Machine-learning estimates for materials that may not exist (not calculations)

Crystal; Space group; Case; Theory; Remark; Result
Ti₆MoNi₅; No. 71; -; ML-DFT (PBEsol); -; estimated band gap 0.00 eV
Be₂CrCuNi₇(001) surface; No. 123; -; ML-DFT (r2SCAN); -; surface energy σ 2.27 J/m^2
glassy Te₀.₅₂Se₀.₄₈; -; -; ML-DFT (r2SCAN); a learned potential made the glass; total dielectric constant (electronic + ionic) 25.2
ZnGa2S4; I-4; (112) surface; ML-DFT (r2SCAN); -; ionisation energy 6.38 eV